Q: What does ML-r2SCAN+rVV10 give for monoclinic La<sub>4</sub>BiTe<sub>2</sub>Se in #10?
A: The interband imaginary permittivity ε″ at 1.25 eV is 3.3.

Q: What does ML-r2SCAN meta-GGA give for tetragonal BaLa<sub>3</sub>Au<sub>4</sub> in #139?
A: The interband imaginary permittivity ε″ at 1.25 eV is 16.

Q: What does ML-r2SCAN meta-GGA give for tetragonal Y<sub>3</sub>Mg<sub>2</sub>Nb<sub>3</sub>In<sub>2</sub>Ru in #123?
A: The interband imaginary permittivity ε″ at 1.25 eV is 34.

Q: What does ML-r2SCAN meta-GGA give for La3Si2Sb4 in C2/m?
A: The interband imaginary permittivity ε″ at 1.25 eV is 19.

Task: estimate the ML-r2SCAN meta-GGA result for orthorhombic La<sub>9</sub>Zn<sub>14</sub>InSi<sub>9</sub>Pt<sub>7</sub> in #44.
Answer: interband imaginary permittivity ε″ at 1.25 eV 24

Q: What does ML-r2SCAN meta-GGA give for monoclinic Au<sub>8</sub>Ga<sub>2</sub>Al in #12?
A: The interband imaginary permittivity ε″ at 1.25 eV is 39.

Task: estimate the ML-r2SCAN meta-GGA result for Sr8Si2PdRhAu2 in P1.
Answer: interband imaginary permittivity ε″ at 1.25 eV 18

Q: What does ML-r2SCAN meta-GGA give for tetragonal LuUTc<sub>5</sub>P<sub>4</sub>Rh<sub>4</sub> in #129?
A: The interband imaginary permittivity ε″ at 1.25 eV is 34.